ML-r²SCAN shifted to the HSE06 gap predicts that F7Li3Mg2 (#36) has a direct-transition absorption onset at α = 1 × 10⁴ cm⁻¹ of 9.72 eV.